Machine-learning estimates, not calculations

Compound	Theory	Remark	Result
P-43m Cu3VS4(110) with a Pm-3m ErMg(110) overlayer	ML-predicted r2SCAN+rVV10	this method failed a lab check: work of separation	interface separation energy 2.42 J m⁻²
Pnma NiGe(001) on Pnma TiSi(110)	ML-predicted r2SCAN+rVV10	-	interface separation energy 2.59 J m⁻²
Fm-3m rubidium fluoride (100) with a Cmc21 Ca3Ti2O7(100) overlayer	ML-predicted r2SCAN+rVV10	-	interface separation energy 0.99 J m⁻²
P4/nmm TaMoN(001) with an I4/mcm dizirconium silicide (211) overlayer	ML-predicted r2SCAN+rVV10	-	interface separation energy 2.58 J m⁻²
P63/mmc boron nitride (0001) with a Pbcn aluminum tantalate (001) overlayer	ML-predicted r2SCAN+rVV10	-	interface separation energy 0.37 J m⁻²
Fd-3m LaPt2(110) with a Pm-3n trivanadium silicide (100) overlayer	ML-predicted r2SCAN+rVV10	-	interface separation energy 3.16 J m⁻²
I4/mmm TiH2(101) on P63/mcm Sc5Ge3(10-10)	ML-predicted r2SCAN+rVV10	-	interface separation energy 2.19 J m⁻²
Cmcm HfSi2(010) on Fm-3m LaN(100)	ML-predicted r2SCAN+rVV10	this method failed a lab check: work of separation	interface separation energy 3.65 J m⁻²
Rh(001) on AlPO4(10−12) (berlinite structure)	ML-predicted r2SCAN+rVV10	this method failed a lab check: a work of adhesion's change between two substrates	work of interfacial separation per unit area 0.98 J m⁻²
Sr(111) on BeAl2O4(100) (olivine structure)	ML-predicted r2SCAN+rVV10	this method failed a lab check: a work of adhesion's change between two substrates	work of interfacial separation per unit area 1.85 J m⁻²
Pnnm iron diphosphide (010) with a P-4m2 AlGaAs2(100) [zincblende (110)] overlayer	ML-predicted r2SCAN+rVV10	-	interface separation energy 1.24 J m⁻²
I-42d CuPN2(110) on I-42d CuInTe2(103)	ML-predicted r2SCAN+rVV10	-	interface separation energy 0.78 J m⁻²